A machine-learned model estimated all of the following values to approximate the stated functional; they are not calculations or measurements. Some random noise has been added.

According to estimated r2SCAN+rVV10, the separation energy per unit area (after relaxation, impurity kept on the side that minimizes the energy) for a layer of TiAl(101) on a substrate of delafossite-type PtCoO2(01-12) with 1.2e15 S atoms per square centimetre sandwiched between them (remark: this method has passed no lab check, and failed one on pairs that react) equals about 0.6 J/m².
The table lists the estimated r2SCAN+rVV10 relaxed film-substrate work of separation for rock salt-type NaF(001) covered first with an amount of B equivalent to 0.17 ML and then with W(110) (remark: this method failed a lab check: a work of adhesion's change between two substrates) as 0.8 J/m².
For the interfacial work of separation (both surfaces relaxed, impurity retained by the one that binds it more strongly) for the Sn(100)/C54-type TiSi2(010) interface with F at a coverage of 3/4 ML (remark: not checked against measurements), the estimated r2SCAN value is 0.1 J/m².
With the estimated r2SCAN+rVV10 functional, the relaxed work of separation (impurity left on the energetically preferred surface) for Tl(0001) in contact with TaN-ended TaN(11-21) (ε-TaN structure) across an interface containing 1/3 ML of S (remark: this method has passed no lab check, and failed one on pairs that react) works out to 1.02 J/m2.
Entry for a layer of TiN(001) on a substrate of Hf-ended SrHfO3(101) (orthorhombic perovskite structure) with 3.0e14 O atoms per square centimetre sandwiched between them (remark: this method failed a lab check: a work of adhesion's change between two substrates): estimated r2SCAN+rVV10 work of separation (relaxed separated slabs minus the joined interface, per unit area, with the impurity on its preferred side) = 1.17 J/m2.
Applied to Pt(111) on α-cristobalite-type SiO2(001) with C at an areal density of 5.6 nm^-2 trapped beneath the film (remark: this method failed a lab check: a work of adhesion's change between two substrates), estimated r2SCAN+rVV10 gives the relaxed interfacial work of separation as 2.0 J/m2.
In this work, the work of separation for Cr(110) in contact with TiSi-ended Mn5Si3-type Ti5Si3(10-11) across an interface containing 0.60 ML of Cl (remark: not checked against measurements) at the estimated r2SCAN level is 0.7 J/m².
The estimated r2SCAN relaxed separation energy per unit area for an overlayer of Pt(111) on Ga-ended Ti2GaC(0001) (211 MAX structure) with 0.78 ML of C at the buried interface (remark: not checked against measurements) is 1.5 J/m².
Turning to the Na(110)/TaN-ended ε-TaN-type TaN(0001) junction incorporating 10.7 atoms/nm² of Cl (remark: this method has passed no lab check, and failed one on pairs that react), the estimated r2SCAN+rVV10 work of adhesion (energy per area to part the interface into relaxed surfaces, leaving the impurity where the energy is lower) amounts to 1.8 J/m².
